| Compound | Space group | Theory | Shear elastic modulus [GPa] |
|---|---|---|---|
| ThSn2 | I4/mmm | ML-r2SCAN | 40.7 |
| TiTa2N3 | R-3m, no. 166 | ML-r2SCAN | 201 |
| C5H11Cl2O3V | P-1, no. 2 | ML-r²SCAN+rVV10 | 6.8 |
| La2Ga12AgPt4Rh2 | P-3m1, no. 164 | ML-LDA | 42.8 |